Values estimated by a neural network for known or invented materials.

At the ML-r2SCAN+rVV10 level, Na(110) on VB(111) (CrB structure) (remark: this method failed a lab check) shows a work of adhesion (limited to the metal's work of cohesion) of 0.53 J m⁻².

At the ML-r2SCAN+rVV10 level, Cu(001) on an Y2SiO5(001) (X2 oxyorthosilicate type) substrate (remark: this method failed a lab check) shows a work of adhesion (limited to the metal's work of cohesion) of 1.02 J m⁻².

According to ML-r2SCAN+rVV10, Tl(0001) on a MoO3(100) (molybdite type) substrate (remark: this method failed a lab check) has a work of adhesion (limited to the metal's work of cohesion) of 0.63 J m⁻².

According to ML-r2SCAN+rVV10, Re(0001) on a LiCl(110) (rock salt type) substrate (remark: this method failed a lab check) has a work of adhesion (limited to the metal's work of cohesion) of 0.63 J m⁻².